Estimates, from a fitted model

# ML-estimated Young's modulus [gigapascals]; ML-estimated shear modulus [GPa]
TbTiIr: 83 30
LiCoVO4: 125 50
B4C3: 418 170
Ba3Ir(BN)3: 86 34
titanium zirconium carbide (Ti0.4Zr0.6C): 417 170
TiSb0.04B1.93: 547 250
chromium carbide (Cr2C): 334 140
Sr2MnO3 [Cc]: 131 54
YAg3S3: 56 21
Zr-Pd compound ZrPd5: 187 66
cobalt indium selenide (CoInSe2): 56 21
La2Zr2S7: 90 36
S0.05Na0.95: 6.1 2.6
Er3Ta2W4: 154 58
Ta-Fe compound Ta0.67Fe0.33 [R-3m]: 247 90
Mn2AlC: 224 90
Ti0.2Si0.8O2: 111 46
YRe2: 172 63
Mn0.23TePb0.77: 49.1 19
Sm3IF8: 79 32
Ti3Si0.8Ge0.2C2 [P63/mmc]: 330 140
cesium zinc oxide (Cs6Zn2O5): 27.4 10
neodymium aluminum germanide (NdAl0.93Ge1.07) [Cmcm]: 126 51
NbY2Ge: 110 42